At the ML-r2SCAN meta-GGA level, amorphous SiO2/HfO2 with an oxide layer of 75% Tl and 25% Ge (remark: a learned potential made the glass; this method failed a lab check; the HfO2 is largely crystalline) shows a gate threshold voltage shift of -1.059 V.
According to ML-r²SCAN with HSE06 band edges, ScAs on 6H-SiC(000-1) (remark: this method failed a lab check) has an electron injection barrier of 1.97 eV.